Estimates for ideal, clean interfaces

estimated r2SCAN+rVV10 predicts that Al(001) on Mo2C(111) (ζ-Fe2N structure) (remark: this method has passed no lab check, and failed one on pairs that react) has a reversible work per unit area to separate the interface into two free surfaces of 3.5 J/m².
estimated r2SCAN+rVV10 gives P-6m2 NbN(10-10) on Pm-3m Pd3Sn(100) a work per unit area to separate the interface into two free surfaces of 2.5 J/m².
estimated r2SCAN+rVV10 predicts that orthorhombic V<sub>2</sub>MoO<sub>8</sub>(010)/cubic GaP(110) has a work per unit area to separate the interface into two free surfaces of 1.3 J/m².
estimated r2SCAN+rVV10 predicts that Pt<sub>3</sub>Sn(111) bonded to CoSi<sub>2</sub>(110) (remark: this method has passed no lab check, and failed one on pairs that react) has a reversible work per unit area to separate the interface into two free surfaces of 3.2 J/m².
estimated r2SCAN+rVV10 predicts that Cr(110) on BaF2(110) (fluorite structure) (remark: this method failed a lab check: a work of adhesion's change between two substrates) has a reversible work per unit area to separate the interface into two free surfaces of 0.6 J/m².
estimated r2SCAN+rVV10 predicts that rhombohedral Sb(01-15)/cubic ZnSe(100) (remark: this method failed a lab check: work of separation) has a work per unit area to separate the interface into two free surfaces of 0.4 J/m².
estimated r2SCAN+rVV10 gives Fdd2 PdF4(100) on P42/mnm CoF2(101) a work per unit area to separate the interface into two free surfaces of 1.2 J/m².
estimated r2SCAN+rVV10 gives Pm-3m FeCo(110) on P-3m1 SiTe2(01-11) a work per unit area to separate the interface into two free surfaces of 2.5 J/m².
estimated r2SCAN+rVV10 gives Au(001) bonded to YSi(010) (remark: this method has passed no lab check, and failed one on pairs that react) a reversible work per unit area to separate the interface into two free surfaces of 2.6 J/m².
estimated r2SCAN+rVV10 gives cubic KZnF<sub>3</sub>(100)/orthorhombic CaCl<sub>2</sub>(010) a work per unit area to separate the interface into two free surfaces of 0.8 J/m².
estimated r2SCAN+rVV10 predicts that tetragonal AuI(001)/tetragonal ZnSnSb<sub>2</sub>(100) has a work per unit area to separate the interface into two free surfaces of 0.3 J/m².
estimated r2SCAN+rVV10 predicts that P4/nmm HfSiS(001) on Fm-3m K2SnCl6(100) (remark: this method failed a lab check: work of separation) has a work per unit area to separate the interface into two free surfaces of 0.2 J/m².
estimated r2SCAN+rVV10 predicts that Fm-3m DyH2(111) on P-6m2 InSe(0001) (remark: this method failed a lab check: work of separation) has a work per unit area to separate the interface into two free surfaces of 0.7 J/m².
estimated r2SCAN+rVV10 gives cubic Ir(110)/tetragonal FePt(101) a work per unit area to separate the interface into two free surfaces of 4.1 J/m².
estimated r2SCAN+rVV10 predicts that rhombohedral RbHoS<sub>2</sub>(0001)/SnSe(100) (Pnma) has a work per unit area to separate the interface into two free surfaces of 0.2 J/m².
estimated r2SCAN+rVV10 predicts that Na(110) bonded to ZnTiO<sub>3</sub>(0001) (remark: this method failed a lab check: a work of adhesion's change between two substrates) has a reversible work per unit area to separate the interface into two free surfaces of 1.2 J/m².
estimated r2SCAN+rVV10 predicts that tetragonal MoSi<sub>2</sub>(101)/trigonal SrMg<sub>2</sub>Bi<sub>2</sub>(0001) (remark: this method failed a lab check: work of separation) has a work per unit area to separate the interface into two free surfaces of 1.4 J/m².
estimated r2SCAN+rVV10 gives orthorhombic Ru<sub>2</sub>Si(010)/cubic SiC<sub>2</sub>N<sub>4</sub>(110) (remark: this method failed a lab check: work of separation) a work per unit area to separate the interface into two free surfaces of 0.8 J/m².
estimated r2SCAN+rVV10 gives Be(0001) on Sc2Si2O7(110) (thortveitite structure) (remark: this method failed a lab check: a work of adhesion's change between two substrates) a reversible work per unit area to separate the interface into two free surfaces of 0.8 J/m².
estimated r2SCAN+rVV10 gives cubic Fe(110)/tetragonal CuGaSe<sub>2</sub>(110) (remark: this method failed a lab check: work of separation) a work per unit area to separate the interface into two free surfaces of 1.8 J/m².
estimated r2SCAN+rVV10 gives P63/mmc Mg(10-10) on Fd-3m LaRh2(111) a work per unit area to separate the interface into two free surfaces of 2.2 J/m².
estimated r2SCAN+rVV10 gives hexagonal MnSb(10-11)/tetragonal WSi<sub>2</sub>(001) a work per unit area to separate the interface into two free surfaces of 2.3 J/m².
estimated r2SCAN+rVV10 gives cubic Mo(110)/cubic AlAs(110) (remark: this method failed a lab check: work of separation) a work per unit area to separate the interface into two free surfaces of 2.7 J/m².
estimated r2SCAN+rVV10 gives Cu(111) bonded to Mo<sub>2</sub>C(110) (remark: this method has passed no lab check, and failed one on pairs that react) a reversible work per unit area to separate the interface into two free surfaces of 3.3 J/m².